Surrogate-model predictions for possibly hypothetical materials

Cs3NdBePdCl6 (P1) | ML-r²SCAN+rVV10 | effective mass of electrons 3.2 m₀
NaFeCr2C (P4/mmm) | ML-DFT-r2SCAN | predicted band gap 0.00 eV
AlAs(001) with a ZrGe2 overlayer | ML-DFT-r2SCAN | γ_int 0.34 J m⁻²
Bi12GeO20(100) covered by ScPd3(110) | ML-r²SCAN+rVV10 with HSE06 band edges (remark: this method failed a lab check) | electron barrier height 0.72 eV
Sc3PtN (1 0 0) surface (Imma) | ML-DFT-r2SCAN | work function Φ 2.62 eV
Bi4SnTe7 (P-3m1) | ML-r²SCAN and r²SCAN+rVV10 | total (electronic + ionic) dielectric constant 110
RbBe2(BO3)Cl2 (R-3c) | ML-DFT-HSE06 | electronic contribution to the dielectric constant 2.32
La2CeYTi2O10 (Pmn2_1) | ML-DFT-r2SCAN | effective mass of electrons 1.75 m₀